Estimates for ideal, clean interfaces

formula; theory; remark; ideal work of separation [J m-2]
TbHg(110) (Pm-3m)/Cs2O(0001) (R-3m); ML-r²SCAN+rVV10; this method failed a lab check: work of separation; 0.42